Rough figures, taken from calculations and perturbed at random

1. SiC, +1 state of the interstitial Ag atom, 4H: approximate r2SCAN migration barrier (within the (0 0 1) plane) 0.69 eV
2. wurtzite GaN, fluorine in place of one nitrogen atom paired with a gallium vacancy: approximate HSE06 charge-conserving binding energy for F_N(+2) + v_Ga(-3) → F_N–v_Ga(-1) 4.25 eV
3. Hf0.5Zr0.5O2 in hafnia's polar orthorhombic form, with Hf and Zr in alternate (001) planes, vacancy of Hf next to interstitial H: approximate HSE06 -1/-3 ionization level above the VBM 1.89 eV
4. α-Al2O3, interstitial H atom adjacent to an empty Al lattice site: approximate HSE06 (remark: the host may rearrange around v_Al–H_i(-4); v_Al–H_i(-4) may not be converged) depth of the -2/-4 level below the CBM 0.43 eV
5. HfO2 in P21/c, Na migration by the interstitial mechanism, monoclinic, charge +1: approximate r2SCAN diffusion barrier (within the (-1 0 2) plane) 2.75 eV
6. β-Ga2O3, O interstitial as a nearest neighbour of one O atom in an interstitial position: approximate HSE06 position of the 0/-2 level above the VBM 2.36 eV
7. w-AlN, C on N's site next to Li on Al's site: approximate HSE06 (remark: C_N–Li_Al can rearrange into a lower defect) binding energy of the pair in charge state -1 1.36 eV